Machine-learning estimates, not calculations

With estimated HSE06, we obtain for a single Ti atom replacing B as a nearest neighbour of a single As atom replacing B in cubic BN (remark: shallow levels aren't counted) a distance of the 0/-1 level below the conduction band of 0.91 eV.
With ML-predicted HSE06, we obtain for Al on Si's site next to interstitial O in α-quartz SiO2 a binding energy of the complex formed via Al_Si(0) + O_i(+1) → Al_Si–O_i(+1) of 1.71 eV.
With estimated HSE06, we obtain for Ba occupying one Ga site in the first coordination shell of the Ti_Ga substitutional defect in zinc-blende GaP (remark: shallow levels aren't counted) a transition level below conduction band (+1/0) of 1.99 eV.
With ML-estimated HSE06, we obtain for beryllium at an aluminum site next to silicon at an aluminum site in α-Al2O3 (R-3c) a complex binding energy with E_F at the conduction band's bottom of -0.57 eV.
With surrogate r2SCAN, we obtain for interstitially diffusing Pt with charge +2 in silicon an activation energy for migration of 0.77 eV.
Calculations on the O_C substitutional defect immediately neighbouring a single Li atom replacing C in 3C-SiC (F-43m) with estimated HSE06 yield a binding energy (positive if they attract) (Li_C(-1) + O_C(+1) → Li_C–O_C(0)) of 2.2 eV.
Calculations on Br in interstitial configuration carrying total charge -1 in Ge (Fd-3m) (diamond-cubic) with surrogate r2SCAN yield an activation energy for migration of 1.12 eV.
With ML-predicted r2SCAN, we obtain for interstitial Co [+3] in CaF2 (fluorite-type) a diffusion barrier of 2.51 eV.
With surrogate HSE06, we obtain for the 1NN complex of the H_i defect with one Sn atom in place of a host Al atom in wurtzite AlN (remark: shallow levels aren't counted) a thermodynamic charge transition level (+2/0) from the valence band of 2.44 eV.
With surrogate HSE06, we obtain for As on the In sublattice paired with the Se-on-P substitution at nearest-neighbour distance in zinc-blende InP (remark: shallow levels aren't counted) a ε(+2/+1) measured down from the conduction band edge of 1.33 eV.
Calculations on the first-neighbour pair formed by F substituting for O and the Li interstitial in monoclinic HfO2 (P21/c) with ML-HSE06 yield a binding energy (positive if they attract) (F_O(-1) + Li_i(-1) → F_O–Li_i(-2)) of 0.57 eV.
With ML-HSE06, we obtain for a nearest-neighbor pair of a Sr_Cu substitution and substitutional F on the O sublattice in Cu2O (Pn-3m) a binding energy associated with F_O(0) + Sr_Cu(+1) → F_O–Sr_Cu(+1) of 0.64 eV.
With ML-predicted HSE06, we obtain for Ca on Zn's site next to P on S's site in zinc-blende ZnS (F-43m) (remark: shallow levels aren't counted) a transition level above valence band (+1/0) of 0.62 eV.
Calculations on a nearest-neighbor pair of a Mn interstitial and interstitial C in bixbyite In2O3 with ML-HSE06 (remark: shallow levels aren't counted) yield an energy of the +6/+5 transition above the valence band top of 0.81 eV.
With surrogate HSE06, we obtain for interstitial Mg atoms in charge state 0 in Hf0.5Zr0.5O2 in hafnia's polar orthorhombic form, with Hf and Zr in alternate (001) planes an activation energy for migration of 1.62 eV.
With ML-r2SCAN, we obtain for mobile interstitial W [0] in GaSb (F-43m) (zinc-blende) an activation energy for migration of 0.93 eV.
Calculations on Al on C's site next to interstitial F in C (Fd-3m) with ML-HSE06 yield a pair binding energy at total charge -2 of -0.97 eV.
Calculations on a nearest-neighbor pair of the Ga vacancy and a Li_Ga substitution in β-Ga2O3 with surrogate HSE06 (remark: shallow levels aren't counted) yield a ε(+2/+1) referenced to the valence band edge of 0.76 eV.
Calculations on Au at a Ge site paired with interstitial K in zinc-blende SiGe (an ordered alloy) with ML-estimated HSE06 yield an energy lowering upon pairing, Au_Ge(0) + K_i(+1) → Au_Ge–K_i(+1) of 0.36 eV.
Calculations on substitutional Sr on the Ga sublattice beside a F atom occupying an As site in zinc-blende GaAs (F-43m) with surrogate HSE06 (remark: shallow levels aren't counted) yield a position of the +1/-1 level above the VBM of 0.96 eV.
With estimated r2SCAN, we obtain for Sb atom at an interstitial site carrying total charge +3 in ZrSiO4 (zircon-type) a migration energy of 1.53 eV.
Calculations on O occupying one Se site next to a single Sc atom replacing W in 2H-WSe2 with surrogate HSE06 yield a charge-neutral pair binding energy of 0.74 eV.
Calculations on the Al_Mg-Hf_Mg complex in rock-salt MgO with estimated HSE06 (remark: shallow levels aren't counted) yield a ε(+2/+1) − E_V of 5.28 eV.
Calculations on a vacant O site and substitutional La on the Si site side by side in hafnon, HfSiO4 with ML-predicted HSE06 (remark: shallow levels aren't counted) yield a ε(+2/+1) − E_V of 0.65 eV.
Calculations on In on Zr's site next to Sc on Zr's site in monoclinic ZrO2 with estimated HSE06 yield a complex binding energy, In_Zr(-1) + Sc_Zr(-1) → In_Zr–Sc_Zr(-2) of -0.14 eV.
With surrogate HSE06, we obtain for a complex of substitutional Cl on the N sublattice and Sc on the Ga site in wurtzite GaN an energy released by the reaction Cl_N(0) + Sc_Ga(0) → Cl_N–Sc_Ga(0) of 0.26 eV.
Calculations on the +2 state of interstitial Pd in BeO (wurtzite) with ML-predicted r2SCAN yield an energy barrier for diffusion (excluding formation) of 1.55 eV.
Calculations on Cl occupying one O site adjacent to the Cl_i defect in orthorhombic Si2N2O with estimated HSE06 yield a binding energy (attraction positive) for Cl_O(+1) + Cl_i(+1) → Cl_O–Cl_i(+2) of -0.27 eV.
Calculations on the first-neighbour pair formed by substitutional B on the W site and N substituting for S in tungstenite (WS2) (P63/mmc) with ML-estimated HSE06 (remark: shallow levels aren't counted) yield a transition level above valence band (-1/-2) of 0.73 eV.
Calculations on the 1NN complex of Cl occupying one O site with substitutional Sb on the Zn site in wurtzite ZnO with ML-predicted HSE06 yield a complex binding energy for total charge +1 of -0.59 eV.
Calculations on Sn on interstitial sites in the +4 charge state in Y3Al5O12 (Ia-3d) (garnet) with ML-estimated r2SCAN yield an activation energy for migration of 1.67 eV.
Calculations on a complex of germanium substituting for silicon and a manganese interstitial in β-Si3N4 (P63/m) with ML-predicted HSE06 yield a binding energy at E_F = the valence band's top of -0.01 eV.